Learned estimates of DFT results for materials that may not exist.

When fluorine at an interstitial site (F_i) in Bi2Te3 [C2/m] is calculated with an ML model of the study of a defect (r2SCAN+rVV10, against HSE06's band edges) (remark: further charges may be stable), the energy of formation of the defect with the Fermi energy at the gap centre, in the growth limit that favours it is 0.77 eV.

We ran ML-DFT (r2SCAN) on a-Bi40Ge35Se25 (remark: a learned potential made the glass) and found that its DC dielectric constant is 31.9.